# Properties predicted by machine learning for materials that may not exist (not calculations)

Calculations on In0.375Ga0.625As0.375Sb0.625/InxAl1−xAs (x = 0.5) (substrate: GaSb(001)) with ML-HSE06 + SOC (remark: this method failed a lab check) yield a conduction band offset E_c(In0.5Al0.5As) − E_c(In0.375Ga0.625As0.375Sb0.625) of 0.17 eV. With ML-HSE06 + SOC, we obtain for GaAs/MgS1−xSex (x = 0.125) (substrate: ZnSe(001)) (remark: this method failed a lab check) a conduction band offset E_c(MgS0.875Se0.125) − E_c(GaAs) of 0.49 eV. Calculations on InxGa1−xAs (x = 0.875)/In0.625Al0.375As0.8125P0.1875 (substrate: GaSb(110)) with ML-HSE06 + SOC (remark: this method failed a lab check) yield a conduction band offset E_c(In0.625Al0.375As0.8125P0.1875) − E_c(In0.875Ga0.125As) of 0.40 eV. With ML-HSE06 + SOC, we obtain for AlxGa1−xN (x = 0.4375)/In0.1875Al0.4375Ga0.375N (substrate: Al0.375Ga0.625N(10−10)) (remark: this method failed a lab check) a conduction band offset E_c(In0.1875Al0.4375Ga0.375N) − E_c(Al0.4375Ga0.5625N) of -0.55 eV. Calculations on InAs1−xPx (x = 0.625)/In0.625Al0.375As0.75P0.25 (substrate: InP(001)) with ML-HSE06 + SOC (remark: this method failed a lab check) yield a conduction band offset E_c(In0.625Al0.375As0.75P0.25) − E_c(InAs0.375P0.625) of 0.34 eV. With ML-HSE06 + SOC, we obtain for GaAs1−xPx (x = 0.1875)/InAs (substrate: GaAs(001)) (remark: this method failed a lab check) a conduction band offset E_c(InAs) − E_c(GaAs0.8125P0.1875) of -0.69 eV. With ML-HSE06 + SOC, we obtain for Si/Si0.6875Ge0.1875Sn0.125 (substrate: Si0.75Ge0.25(001)) (remark: this method failed a lab check) a conduction band offset E_c(Si0.6875Ge0.1875Sn0.125) − E_c(Si) of 0.19 eV. With ML-HSE06 + SOC, we obtain for MgxZn1−xO (x = 0.1875)/AlxGa1−xN (x = 0.375) (substrate: AlN(0001)) (remark: this method failed a lab check) a conduction band offset E_c(Al0.375Ga0.625N) − E_c(Mg0.1875Zn0.8125O) of 0.62 eV. Calculations on Si0.875Ge0.0625Sn0.0625/Si0.59375Ge0.40625 on Ge(110) with ML-HSE06 + SOC (remark: this method failed a lab check) yield a conduction band offset E_c(Si0.59375Ge0.40625) − E_c(Si0.875Ge0.0625Sn0.0625) of 0.13 eV. Calculations on ZnxCd1−xTe (x = 0.0625)/CdS1−xTex (x = 0.6875) (substrate: GaSb(110)) with ML-HSE06 + SOC (remark: this method failed a lab check) yield a conduction band offset E_c(CdS0.3125Te0.6875) − E_c(Zn0.0625Cd0.9375Te) of -0.41 eV. With ML-HSE06 + SOC, we obtain for CdS/Al0.8125Ga0.1875As0.4375P0.5625 (substrate: InAs(001)) (remark: this method failed a lab check) a conduction band offset E_c(Al0.8125Ga0.1875As0.4375P0.5625) − E_c(CdS) of 0.36 eV. With ML-HSE06 + SOC, we obtain for In0.1875Al0.6875Ga0.125As/In0.125Ga0.875As on GaAs(110) (remark: this method failed a lab check) a conduction band offset E_c(In0.125Ga0.875As) − E_c(In0.1875Al0.6875Ga0.125As) of -0.29 eV.